These calculated values have been blurred a little, so none is exact

Formula	Symmetry	Case	Theory	Remark	Result
HfZrO4 (hafnium zirconium oxide)	Pc	Y_{Hf}-W_{Hf} associate, an ordered alloy	approximate DFT-HSE06	the host may rearrange around Y_Hf(+1)	pair binding energy (positive if bound) for Fermi level at the host's own trapped hole's level -0.04 eV
LaAlO3 (lanthanum aluminum oxide)	R-3c	migration of the zirconium interstitial, rhombohedral, +2 charge state, unpaired electrons: 2	approximate DFT-HSE06	In HSE06 the form with 0 unpaired electrons is 0.20 eV lower, and its own barrier is 2.22 eV	ΔEm for 3D migration 1.86 eV